Machine-learning estimates, not calculations

## film of tetragonal Ti$_2$N (110) on cubic ThN (111)
ML-predicted r2SCAN+rVV10 results
work of separation: 3.04 J/m²

## P4/nmm HfSiS(001) on P63mc ZnO(10-10)
ML-predicted r2SCAN+rVV10 results
remark: this method failed a lab check: work of separation
work of separation: 0.6 J/m²